{"formula": "Al₆InMg₂", "sg": "P6̄2m, #189", "xc": "ML-DFT-r2SCAN", "lowest Drude plasma frequency [eV]": 7.45}
{"formula": "C₂₄H₂₆Co", "sg": "P1̄, #2", "xc": "ML-r2SCAN+SOC", "Eg (r2SCAN+SOC) [eV]": 1.25}